Surrogate-model predictions

When δ-Ni₂Si(001) deposited on TaN(101̄0) (P6̄2m) is calculated with ML-estimated r2SCAN+rVV10, the separation work is 3.8 J/m^2.
We ran ML-estimated r2SCAN+rVV10 on bcc Nb(111) deposited on rhombohedral Bi₂Se₃(0001) (remark: this method failed a lab check: work of separation) and found that its separation work is 2.94 J/m^2.
We ran ML-estimated r2SCAN+rVV10 on CsCl-type YbPd(110) deposited on tetragonal Zr₉S₂(001) and found that its separation work is 2.75 J/m^2.
When TiSi₂(001) (Cmcm) deposited on hcp Lu(0001) is calculated with ML-estimated r2SCAN+rVV10, the separation work is 3.31 J/m^2.
We ran ML-estimated r2SCAN+rVV10 on TiSi₂(001) (Fddd) deposited on tetragonal TiAl(101) and found that its separation work is 3.9 J/m^2.
We ran ML-estimated r2SCAN+rVV10 on monoclinic LuTaO₄(010) deposited on orthorhombic CsO(010) and found that its separation work is 0.54 J/m^2.
When monoclinic CuAl(101̄) deposited on rhombohedral KBrO₃(112̄0) is calculated with ML-estimated r2SCAN+rVV10 (remark: this method failed a lab check: work of separation), the separation work is 4.03 J/m^2.
When Fm-3m CoSi2(111) on R-3m RbTbSe2(0001) is calculated with ML-estimated r2SCAN+rVV10 (remark: this method failed a lab check: work of separation), the separation work is 0.41 J/m^2.
When Ti(0001) on Si-ended W5Si3(110) (W5Si3 structure) is calculated with ML-estimated r2SCAN+rVV10 (remark: this method has passed no lab check, and failed one on pairs that react), the ideal work of separation (W_sep) is 4.67 J/m^2.
When Fm-3m Ag(100) on P-6m2 WC(11-20) is calculated with ML-estimated r2SCAN+rVV10, the separation work is 2.68 J/m^2.
When P21/c Co2Al9(101) on Fd-3m NdMg2(111) is calculated with ML-estimated r2SCAN+rVV10, the separation work is 2.74 J/m^2.
When orthorhombic AgCuS(010) deposited on monoclinic ZnAs₂(100) is calculated with ML-estimated r2SCAN+rVV10, the separation work is 0.9 J/m^2.
We ran ML-estimated r2SCAN+rVV10 on F-43m AlAs(100) on Fd-3m MgAl2O4(100) and found that its separation work is 2.96 J/m^2.
When cubic SiGe(110) deposited on orthorhombic PtO₂(010) is calculated with ML-estimated r2SCAN+rVV10, the separation work is 3.33 J/m^2.
We ran ML-estimated r2SCAN+rVV10 on bcc Mo(110) deposited on tetragonal ZnGa₂S₄(100) (remark: this method failed a lab check: work of separation) and found that its separation work is 2.06 J/m^2.
We ran ML-estimated r2SCAN+rVV10 on P4/nmm SrTiN2(001) on Fm-3m SnF3(100) and found that its separation work is 0.75 J/m^2.